Rough figures, taken from calculations and perturbed at random.

Next is the (C_O + N_O) complex in ferroelectric orthorhombic hafnia, where approximate HSE06 puts the metastable (2+/+) CTL above the VBM at about 3.21 eV.
The table lists the approximate r2SCAN+rVV10 with HSE06 band edges ΔE_v (film relative to the substrate) for the antiferroelectric PbZrO3(001)/orthorhombic SrSnO3(010) heterointerface as about 1.4 eV.
What does approximate HSE06 give for the partitioning energy (bulk In0.5Ga0.5As minus bulk InP) of an interstitial hydrogen atom at the interface of In0.5Ga0.5As grown on (001)-oriented InP (areal density 1.43 × 10¹⁴ cm⁻²)? about 0.0 eV.
Approximate r²SCAN predicts the (0/4-) CTL above the VBM for the (Mg_Ti + V_Sr) complex in tetragonal STO (remark: sensitive to the host's soft mode; the perfect host can distort, which the reference lacks; the host may rearrange around Mg_Ti–v_Sr(0); Mg_Ti–v_Sr(-4) may not be converged) to be -0.39 eV.
When a columbite-type MgNb2O6(100)/hexagonal MoSe2(0001) stack is treated with approximate r2SCAN+rVV10, the work of separation is about 1.02 J/m².
For reference, the approximate r²SCAN E_seg at the most stable site for tantalum in aluminum at 650 K is about -0.4 eV.
As for the (Ba_Hf + Ba_Hf) complex in monoclinic hafnia, the metastable (0/-) CTL above the VBM with approximate HSE06 comes out at about 2.91 eV.
Approximate HSE06 with spin–orbit coupling shift in the Schottky barrier for electrons for In replacing Ge in layer 1 at an amorphous Ti0.33(Si,Ge)0.67 contact to Si0.5Ge0.5 (sample 3, site 3, nearest neighbours: 2 Ti, 1 Ge, 2 Si): about 0.3 eV.
We report the approximate HSE06 migration barrier in all three dimensions for cobalt diffusing interstitially in ZnTe (zinc telluride) (+1 charge state, unpaired electrons: 2) (remark: The search reached its limit of time before it had tried every likely hop, so a lower path is likelier than usual) as 0.55 eV.
